Estimated by a model fitted to DFT

Formula; Theory; Remark; Work of separation per unit area [J/m^2]
Bi2TeO6(010) [Cmce] covered by CrB4(101) [Pnnm]; estimated r2SCAN+rVV10; this method failed a lab check: work of separation; 2.9